# Machine-learning estimates for known or invented materials (not simulated directly)

Zn2SnSiAs4 (I-4), Cl interstitial (Cl(i)) by an ML model of the study of a defect (r2SCAN+rVV10, against HSE06's band edges) (remark: further charges may be stable) -> defect's formation energy in mid-gap, under the growth that favours it 3.16 eV
hafnium titanate (HfTiO4) (P-1), H interstitial (H(i)) by an ML model of the study of a defect (r2SCAN, against HSE06's band edges) (remark: further charges may be stable) -> defect's formation energy in mid-gap, under the growth that favours it 0.21 eV
magnesium monosulfide (MgS) (Fm-3m), N-on-S substitution (N(S)) by an ML model of the study of a defect (r2SCAN, against HSE06's band edges, with one trapped carrier's self-interaction removed) (remark: further charges may be stable) -> defect's formation energy in mid-gap, under the growth that favours it 1.16 eV
Ba3Al4O9 (P-1), Mg-on-Al substitution (Mg(Al)), growth conditions most conducive to defect formation by ML-r2SCAN with HSE06 band edges (remark: further charges may be stable) -> formation energy with Fermi level in mid gap 0.28 eV
NiAu2F8 (P21/c), Ni vacancy, in the growth that favours it most by ML-r2SCAN with HSE06 band edges (remark: further charges may be stable) -> formation energy with Fermi level in mid gap 1.86 eV
dibismuth tritelluride (Bi2Te3) (C2/m), F-on-Te substitution (F(Te)), growth conditions most conducive to defect formation by ML-r2SCAN+rVV10 with HSE06 band edges (remark: further charges may be stable) -> formation energy with Fermi level in mid gap 0.73 eV
KYP2Se6 (P212121), interstitial Se, in the growth that favours it most by ML-r2SCAN+rVV10 with HSE06 band edges (remark: further charges may be stable) -> formation energy with Fermi level in mid gap 0.91 eV
SrMgP3O2N5 (P2_1/c), H interstitial (H(i)), growth conditions most conducive to defect formation by ML-r2SCAN with HSE06 band edges (remark: further charges may be stable) -> formation energy with Fermi level in mid gap 1.78 eV
ZnIn2GeN4 (I-42m), Ti-on-In substitution (Ti(In)) by an ML model of the study of a defect (r2SCAN, against HSE06's band edges) (remark: further charges may be stable) -> defect's formation energy in mid-gap, under the growth that favours it -0.61 eV
Cs2Be3S4 (Ibam), Be vacancy (V(Be)), growth conditions most conducive to defect formation by ML-r2SCAN with HSE06 band edges (remark: further charges may be stable) -> formation energy with Fermi level in mid gap 0.38 eV
MgCdSe2 (P-4m2), vanadium-on-Mg substitution, growth conditions most conducive to defect formation by ML-r2SCAN+rVV10 with HSE06 band edges (remark: further charges may be stable) -> formation energy with Fermi level in mid gap 0.77 eV
InBP2 (P-4m2), Zn on B's site, in the growth that favours it most by ML-r2SCAN with HSE06 band edges (remark: further charges may be stable) -> formation energy with Fermi level in mid gap -0.08 eV
CdSe (P63mc), interstitial H by an ML model of the study of a defect (r2SCAN, against HSE06's band edges) (remark: further charges may be stable) -> defect's formation energy in mid-gap, under the growth that favours it 1.42 eV
diantimony tritelluride (Sb2Te3) (C2/m), Cl interstitial (Cl(i)) by an ML model of the study of a defect (r2SCAN+rVV10, against HSE06's band edges) (remark: further charges may be stable) -> defect's formation energy in mid-gap, under the growth that favours it 1.39 eV
La2CuGaSe5 (Cmc2_1), F-on-Se substitution (F(Se)), growth conditions most conducive to defect formation by ML-r2SCAN+rVV10 with HSE06 band edges (remark: further charges may be stable) -> formation energy with Fermi level in mid gap 1.04 eV
Y3GaTe6 (Cmc2_1), native Te interstitial (Te(i)), growth conditions most conducive to defect formation by ML-r2SCAN with HSE06 band edges (remark: further charges may be stable) -> formation energy with Fermi level in mid gap 1.56 eV
Ca2O2(TeO3) (Aem2), P-on-Te substitution (P(Te)), growth conditions most conducive to defect formation by ML-r2SCAN+rVV10 with HSE06 band edges (remark: further charges may be stable) -> formation energy with Fermi level in mid gap 1.58 eV
MgHg2CdSe4 (I-42m), H interstitial (H(i)) by an ML model of the study of a defect (r2SCAN+rVV10, against HSE06's band edges) (remark: further charges may be stable) -> defect's formation energy in mid-gap, under the growth that favours it 0.93 eV
InAl2P3 (Cc), Si-on-Al substitution (Si(Al)), growth conditions most conducive to defect formation by ML-r2SCAN with HSE06 band edges (remark: further charges may be stable) -> formation energy with Fermi level in mid gap 0.04 eV
InAlN2 (I-42d), Zr-on-Al substitution (Zr(Al)) by an ML model of the study of a defect (r2SCAN+rVV10, against HSE06's band edges) (remark: further charges may be stable) -> defect's formation energy in mid-gap, under the growth that favours it 0.05 eV
IrVO4 (I4_1/a), antisite Ir on the vanadium sublattice (Ir(V)) by an ML model of the study of a defect (r2SCAN, against HSE06's band edges) (remark: further charges may be stable) -> defect's formation energy in mid-gap, under the growth that favours it 1.43 eV
CdZn3Se4 (P-4m2), Au-on-Cd substitution (Au(Cd)), growth conditions most conducive to defect formation by ML-r2SCAN+rVV10 with HSE06 band edges (remark: further charges may be stable) -> formation energy with Fermi level in mid gap 0.62 eV
SrCd2As2 (P-3m1), antisite Sr on the Cd sublattice (Sr(Cd)), growth conditions most conducive to defect formation by ML-r2SCAN+rVV10 with HSE06 band edges (remark: further charges may be stable) -> formation energy with Fermi level in mid gap 1.03 eV
Ir2ON2 (Cmc2_1), Sn-on-Ir substitution (Sn(Ir)) by an ML model of the study of a defect (r2SCAN, against HSE06's band edges, with one trapped carrier's self-interaction removed) (remark: further charges may be stable) -> defect's formation energy in mid-gap, under the growth that favours it 2.65 eV
Cd2Si2AsP3 (C2), Ce on Cd's site, in the growth that favours it most by ML-r2SCAN with HSE06 band edges (remark: further charges may be stable) -> formation energy with Fermi level in mid gap 1.94 eV
HgGa4P4S (R3m), F-on-S substitution (F(S)), growth conditions most conducive to defect formation by ML-r2SCAN+rVV10 with HSE06 band edges (remark: further charges may be stable) -> formation energy with Fermi level in mid gap 0.90 eV
TlAsS2 (P-1), P-on-S substitution (P(S)), growth conditions most conducive to defect formation by ML-r2SCAN+rVV10 with HSE06 band edges (remark: further charges may be stable) -> formation energy with Fermi level in mid gap 1.55 eV
CsHoCdTe3 (Cmcm), F-on-Te substitution (F(Te)), growth conditions most conducive to defect formation by ML-r2SCAN+rVV10 with HSE06 band edges (remark: further charges may be stable) -> formation energy with Fermi level in mid gap 1.55 eV
Ca2CuZn2P3 (P63/mmc), La on Ca's site, in the growth that favours it most by ML-r2SCAN with HSE06 band edges (remark: further charges may be stable) -> formation energy with Fermi level in mid gap 0.73 eV
KCuSc2S4 (P4_2/nmc), Sc vacancy (V(Sc)), growth conditions most conducive to defect formation by ML-r2SCAN+rVV10 with HSE06 band edges (remark: further charges may be stable) -> formation energy with Fermi level in mid gap 1.17 eV
Na2AuSb (Cmcm), Mg on Na's site, in the growth that favours it most by ML-r2SCAN+rVV10 with HSE06 band edges (remark: further charges may be stable) -> formation energy with Fermi level in mid gap 0.44 eV
Ba3Sr3Mo2N8 (Pmn21), S on N's site, in the growth that favours it most by ML-r2SCAN with HSE06 band edges (remark: further charges may be stable) -> formation energy with Fermi level in mid gap 1.60 eV